# Machine-learning estimates for known or invented materials (not calculations)

## orthorhombic Sc2Ga2Ge (space group Immm, No. 71)
ML-DFT (r2SCAN) results
Re(ε) at 633 nm: 2

## tetragonal YIr4AgGa2 (space group P4/mmm, No. 123)
ML-DFT (r2SCAN) results
Re(ε) at 633 nm: 4

## monoclinic PtAlCrSe4 (space group C2/m, No. 12)
ML-r²SCAN+rVV10 results
Re(ε) at 633 nm: 8

## tetragonal ScTiRuRh (space group P4mm, No. 99)
ML-DFT (r2SCAN) results
Re(ε) at 633 nm: 5

## orthorhombic Ba4Zn3Sn (space group Pmm2, No. 25)
ML-DFT (r2SCAN) results
Re(ε) at 633 nm: -1

## tetragonal SrSc2Mo2Sb (space group P4/nbm, No. 125)
ML-DFT (r2SCAN) results
Re(ε) at 633 nm: 7

## hexagonal Mg3PdAl3Si2 (space group P-62m, No. 189)
ML-DFT (r2SCAN) results
Re(ε) at 633 nm: 9

## BaPd2Zn3 (space group Cmcm)
ML-DFT (r2SCAN) results
Re(ε) at 633 nm: -9

## rhombohedral Na2Ni3Ti (space group R-3m, No. 166)
ML-DFT (r2SCAN) results
Re(ε) at 633 nm: -4

## hexagonal La3Hf3ZrGe4Pt2 (space group P63/mmc, No. 194)
ML-DFT (r2SCAN) results
Re(ε) at 633 nm: 5

## La2O2Zn (space group Immm)
ML-DFT (r2SCAN) results
Re(ε) at 633 nm: 0

## tetragonal Co2MnGa (space group P4/mmm, No. 123)
ML-DFT (r2SCAN) results
Re(ε) at 633 nm: 10

## hexagonal BiP3Pd8Pt8 (space group P63/mmc, No. 194)
ML-DFT (r2SCAN) results
Re(ε) at 633 nm: -4

## Tl5PbSi3 (space group P-3m1)
ML-DFT (r2SCAN) results
Re(ε) at 633 nm: -1

## Ba3La4Si6Pt11 (space group P-3m1)
ML-DFT (r2SCAN) results
Re(ε) at 633 nm: -1

## hexagonal Nb4AuC2Ga (space group P-6m2, No. 187)
ML-DFT (r2SCAN) results
Re(ε) at 633 nm: 1

## LaY3Au2 (space group Pmc21)
ML-DFT (r2SCAN) results
Re(ε) at 633 nm: -3

## tetragonal Y7Al8Ir4Rh (space group P4/mmm, No. 123)
ML-DFT (r2SCAN) results
Re(ε) at 633 nm: 0

## tetragonal La2PdZn4Al3 (space group P-4m2, No. 115)
ML-DFT (r2SCAN) results
Re(ε) at 633 nm: -4

## orthorhombic Nb2RhIr5 (space group Pbam, No. 55)
ML-DFT (r2SCAN) results
Re(ε) at 633 nm: 19

## Sr2Ge3 (space group Cmcm)
ML-DFT (r2SCAN) results
Re(ε) at 633 nm: 2

## tetragonal Zr2WN2 (space group I4/mmm, No. 139)
ML-DFT (r2SCAN) results
Re(ε) at 633 nm: 0

## tetragonal La2TaAlS (space group P4/mmm, No. 123)
ML-DFT (r2SCAN) results
Re(ε) at 633 nm: -1

## tetragonal CaEuH5 (space group I41md, No. 109)
ML-DFT (r2SCAN) results
Re(ε) at 633 nm: 3

## LaRhSi (space group P4/nmm)
ML-DFT (r2SCAN) results
Re(ε) at 633 nm: 3

## Pd5Au6Al (space group Immm)
ML-DFT (r2SCAN) results
Re(ε) at 633 nm: -8

## Y3Tl4Rh4 (space group Immm)
ML-DFT (r2SCAN) results
Re(ε) at 633 nm: -2

## tetragonal HfMg5Ga2Ag2Pt12 (space group P4/mmm, No. 123)
ML-DFT (r2SCAN) results
Re(ε) at 633 nm: -4

## rhombohedral Ta3V3Rh2 (space group R32, No. 155)
ML-DFT (r2SCAN) results
Re(ε) at 633 nm: -8

## tetragonal Zr3MgZn4 (space group P4/mmm, No. 123)
ML-DFT (r2SCAN) results
Re(ε) at 633 nm: 2

## BaPd2Ge2 (space group I4/mmm)
ML-DFT (r2SCAN) results
Re(ε) at 633 nm: -5

## tetragonal Th2ErSi2 (space group P4/mbm, No. 127)
ML-DFT (r2SCAN) results
Re(ε) at 633 nm: 1